Surrogate-model predictions for real and hypothetical materials (not calculations).

We ran ML-r²SCAN on Co4NiPtIr2 [P4/mmm] and found that its ε2 at 1 eV excluding the intraband (Drude) term is 47.0.

When BaRuPdMn₂ [No. 129] is calculated with ML-r²SCAN, the ε2 at 1 eV excluding the intraband (Drude) term is 26.6.

We ran ML-r²SCAN on NiPdZn₂ [No. 123] and found that its ε2 at 1 eV excluding the intraband (Drude) term is 18.0.

When Hf4GaCu2Ge8Ir3 [P4/mcc] is calculated with ML-r²SCAN, the ε2 at 1 eV excluding the intraband (Drude) term is 38.3.

When Ir₄ZnGa₃ [No. 47] is calculated with ML-r²SCAN, the ε2 at 1 eV excluding the intraband (Drude) term is 17.8.

When Zr₂Si (dizirconium silicide) [No. 194] is calculated with ML-r²SCAN, the ε2 at 1 eV excluding the intraband (Drude) term is 41.0.

We ran ML-r²SCAN on HfIr₄ZnAu₂ [No. 123] and found that its ε2 at 1 eV excluding the intraband (Drude) term is 42.0.

When Y₂CuB₂PPt₇ [No. 51] is calculated with ML-r²SCAN, the ε2 at 1 eV excluding the intraband (Drude) term is 34.6.